Approximate values from a learned model (not calculations)

hexagonal magnesium (0001)/C-type holmium oxide (110) interface by ML-r2SCAN+rVV10 with HSE06 band edges (remark: this method failed a lab check; 4f levels left out) => electron barrier 1.2 eV